Machine-learning estimates, not calculations

crystal; space group; system; functional; remark; result
Cu₂O; Pn3̄m; interstitial platinum diffusion, cuprite, charge state 0; ML-estimated r2SCAN meta-GGA; -; migration barrier 0.56 eV
BAs; F-43m; Pt migration by the interstitial mechanism, zinc-blende, charge +1; estimated HSE06 hybrid DFT; -; migration barrier 1.37 eV
Ge; -; oxygen interstitial defect neighboring a substitutional magnesium impurity; estimated HSE06 hybrid DFT; -; Eb (Mg(Ge)²⁻ + Oᵢ⁰ ⇌ (Mg(Ge)-Oᵢ)²⁻, positive = bound) 0.31 eV
Si; -; interstitial zirconium diffusion, charge state 0; estimated r2SCAN meta-GGA; -; migration barrier 2.19 eV
molybdenite (MoS₂); P6₃/mmc; iron at the molybdenum position neighboring carbon at the sulfur position; estimated HSE06 hybrid DFT; -; Eb (Fermi energy at the conduction band edge, positive = bound) 0.01 eV
β-Ga₂O₃; C2/m; native oxygen interstitial neighboring zinc at the gallium position; ML-HSE06 hybrid DFT; shallow levels aren't counted; transition level ε(2+/1+) measured from the VBM 0.46 eV
2H-WSe₂; -; titanium at the tungsten position neighboring molybdenum at the tungsten position; estimated HSE06 hybrid DFT; -; Eb (Fermi energy at the conduction band edge, positive = bound) -0.19 eV
hafnon (HfSiO₄); -; yttrium at the hafnium position neighboring carbon at the silicon position; estimated HSE06 hybrid DFT; -; Eb (C(Si)²⁻ + Y(Hf)¹⁻ ⇌ (C(Si)-Y(Hf))³⁻, positive = bound) -0.32 eV
bixbyite In₂O₃; -; lithium interstitial defect neighboring beryllium at the indium position; ML-predicted HSE06 hybrid DFT; -; Eb (Be(In)⁰ + Liᵢ¹⁺ ⇌ (Be(In)-Liᵢ)¹⁺, positive = bound) 0.57 eV
monoclinic HfO2; P21/c; interstitial N next to interstitial vanadium (V, which isn't a vacancy); surrogate HSE06 hybrid DFT; shallow levels aren't counted; transition level ε(3-/4-) measured down from the CBM 0.17 eV
ZnGaInO₄; P2/m; fluorine at the oxygen position neighboring cadmium at the indium position, chemically ordered alloy; surrogate HSE06 hybrid DFT; -; Eb (neutral pair from neutral constituents, positive = bound) 3.01 eV
α-quartz SiO₂; -; calcium at the silicon position neighboring carbon at the silicon position; ML-predicted HSE06 hybrid DFT; shallow levels aren't counted; transition level ε(0/1-) measured from the VBM 2.48 eV
YF₃; Pnma; interstitial gold diffusion, orthorhombic, charge state +3; ML-HSE06 hybrid DFT; -; migration barrier 2.02 eV
monoclinic ZrO₂; P2₁/c; sodium at the zirconium position neighboring hafnium at the zirconium position; ML-estimated HSE06 hybrid DFT; -; Eb (Hf(Zr)⁰ + Na(Zr)³⁻ ⇌ (Hf(Zr)-Na(Zr))³⁻, positive = bound) 0.04 eV
CuAu-I ordered InGaAs2; P-4m2; Sc on In's site next to interstitial In, an ordered alloy; estimated HSE06 hybrid DFT; shallow levels aren't counted; transition level ε(3+/1+) measured from the VBM 0.28 eV
h-BN; P63/mmc; Al on B's site next to W on B's site; ML-estimated HSE06 hybrid DFT; -; Eb (Al(B)¹⁻ + W(B)¹⁻ ⇌ (Al(B)-W(B))²⁻, positive = bound) 0.84 eV
ZnO; -; native zinc interstitial neighboring a lithium interstitial defect; ML-estimated HSE06 hybrid DFT; -; Eb (Fermi energy at the conduction band edge, positive = bound) -0.32 eV
AlN; -; niobium at the aluminum position neighboring calcium at the aluminum position; surrogate HSE06 hybrid DFT; shallow levels aren't counted; transition level ε(1+/0) measured down from the CBM 2.06 eV
β-Si₃N₄; -; lithium interstitial defect neighboring iron at the silicon position; surrogate HSE06 hybrid DFT; -; Eb (Fe(Si)⁰ + Liᵢ¹⁺ ⇌ (Fe(Si)-Liᵢ)¹⁺, positive = bound) 0.26 eV
hexagonal La2O3; P-3m1; Sr on La's site next to interstitial F; estimated HSE06 hybrid DFT; -; Eb (Sr(La)¹⁻ + Fᵢ¹⁻ ⇌ (Sr(La)-Fᵢ)²⁻, positive = bound) 0.14 eV
anatase (TiO₂); -; zinc at the titanium position neighboring iodine at the oxygen position; surrogate HSE06 hybrid DFT; shallow levels aren't counted; transition level ε(1+/1-) measured from the VBM 1.54 eV
alpha-BeO; -; titanium at the beryllium position neighboring boron at the beryllium position; ML-HSE06 hybrid DFT; shallow levels aren't counted; transition level ε(2+/1+) measured down from the CBM 5 eV
C; Fd3̄m; substitutional nitrogen impurity neighboring a substitutional lutetium impurity; estimated HSE06 hybrid DFT; -; Eb (Lu(C)¹⁺ + N(C)¹⁺ ⇌ (Lu(C)-N(C))²⁺, positive = bound) 1.75 eV
GaN; -; native nitrogen interstitial neighboring a native gallium interstitial; ML-estimated HSE06 hybrid DFT; shallow levels aren't counted; transition level ε(3+/2+) measured from the VBM 0.34 eV
CaF2; Fm-3m; W on Ca's site next to interstitial Be; ML-HSE06 hybrid DFT; shallow levels aren't counted; transition level ε(0/1-) measured from the VBM 8.04 eV
tungstenite (WS₂); P6₃/mmc; niobium at the tungsten position neighboring sodium at the tungsten position; ML-estimated HSE06 hybrid DFT; shallow levels aren't counted; transition level ε(1-/2-) measured from the VBM 0.43 eV
α-Al₂O₃; -; copper interstitial defect neighboring tin at the aluminum position; surrogate HSE06 hybrid DFT; shallow levels aren't counted; transition level ε(0/2-) measured from the VBM 7.39 eV
α-quartz GeO₂; -; strontium at the germanium position neighboring fluorine at the oxygen position; surrogate HSE06 hybrid DFT; -; Eb (F(O)¹⁺ + Sr(Ge)¹⁺ ⇌ (F(O)-Sr(Ge))²⁺, positive = bound) 1.34 eV
AlAs; -; cobalt interstitial defect neighboring barium at the aluminum position; ML-estimated HSE06 hybrid DFT; -; Eb (neutral pair from neutral constituents, positive = bound) 1.9 eV
TiN; -; nitrogen-vacancy-assisted migration of nitrogen-site tungsten; estimated r2SCAN meta-GGA; -; migration barrier 3.67 eV
ZnSe; -; tellurium at the selenium position neighboring sulfur at the selenium position; estimated HSE06 hybrid DFT; -; Eb (neutral pair from neutral constituents, positive = bound) 0.1 eV
ZrHfO₄; Pc; tungsten at the hafnium position neighboring lithium at the zirconium position, chemically ordered alloy; ML-HSE06 hybrid DFT; shallow levels aren't counted; transition level ε(3-/4-) measured from the VBM 5.15 eV